Output of a DFT surrogate for possibly hypothetical materials

With ML-r²SCAN, we obtain for La₃Mg₃SbPt₂ in P6̄2m a modulus of rigidity (G) of 29.2 GPa. Calculations on the (111) surface plane of iodine pentoxide in C2/c (from the bulk band edges) with ML-r²SCAN yield an ionization energy of 6.95 eV. Calculations on titanium germanide (TiGe₆₄) in P4̄3m with ML-r²SCAN yield an unscreened plasma frequency of 1.18 eV. Calculations on Cu₂IrGa intermetallic in F4̄3m with ML-r²SCAN yield a B_0 of 196 GPa. Calculations on Ge₃MoN₄ in Pmc2₁ with ML-r²SCAN yield an E_form of -0.18 eV per atom. Calculations on barium rhodium phosphide (Ba₆RhP) in R3̄ with ML-r2SCAN, quasi-harmonic to first order yield a mean linear thermal expansion coefficient at 300 K from r2SCAN of 16.7 10⁻⁶/K. With ML-HSE06, we obtain for Si on Ga's site in Ga3AlO6 in P-1 (remark: further charges may be stable) a (1+/0) thermodynamic transition level above the valence band edge of 4.70 eV. Calculations on the (131) surface plane of lanthanum yttrium tantalum nitride (La₂YTa₇N₉) in Amm2 with ML-r²SCAN yield a vacuum work function of 3.15 eV. With ML-r2SCAN+rVV10 with HSE06 band edges, we obtain for Mg incorporated on the In sublattice in sodium scandium indium sulfide (Na₃Sc₂InS₆) in C2/m (remark: further charges may be stable) a (0/1-) thermodynamic transition level above the valence band edge of 0.27 eV. With ML-PBEsol, we obtain for PdCd₄ intermetallic in Im3̄m a modulus of rigidity (G) of 31.9 GPa. Calculations on LaSr on top of amorphous ZrO₂ with ML-r²SCAN (remark: a learned potential made the glass) yield a work of adhesion W_ad for rigid separation of 3.36 J/m². With ML-r2SCAN with HSE06 band edges, we obtain for N on the W site in rocksaline MgWN₂ (remark: further charges may be stable) a (0/1-) thermodynamic transition level above the valence band edge of 0.58 eV. Calculations on the interface of GaAs₁₋ₓSbₓ (x = 0.5) with MgSe (substrate: InP(001)) with ML-HSE06 + spin-orbit coupling (remark: this method failed a lab check) yield a CBO (MgSe − GaAs₀.₅Sb₀.₅) of 0.49 eV. With ML-HSE06, we obtain for the (210) surface of Sr3BiN in Pm-3m (from the bulk band edges) an ionization energy of 2.79 eV. Calculations on silver mercury indium sulfide (AgHgInS₃) in Cm with ML-r²SCAN yield an ε_elec from r2SCAN of 7.94. With ML-r²SCAN, we obtain for TlSr₃Be₃(BiO₃)₃F₄ in R3m a hole effective mass of 2.08 m_0.